Properties predicted by machine learning for known or invented materials

compound; symmetry; theory; bulk modulus [GPa]
Ir4Ge3Ta6Se3; R-3, rhombohedral; ML-r2SCAN+rVV10; 149